{"formula": "TiMnBiH", "sg": "Cmce", "xc": "ML-optB86b-vdW", "predicted bandgap energy [eV]": 0.00}